Surrogate-model predictions

At the surrogate r2SCAN+rVV10 level, MgO(100) on top of BP(110) shows a work of separation of 0.45 J/m².
At the surrogate r2SCAN+rVV10 level, Zn(0001) deposited on CeO2(110) (remark: this method failed a lab check: a work of adhesion's change between two substrates) shows a work of separation of 1.31 J/m².
At the surrogate r2SCAN+rVV10 level, As2Te3(201) on top of RbAlF4(111) shows a work of separation of 0.23 J/m².
According to surrogate r2SCAN+rVV10, Ti5Si4(101) on top of CdAs2O6(10-10) (remark: this method failed a lab check: work of separation) has a work of separation of 3.96 J/m².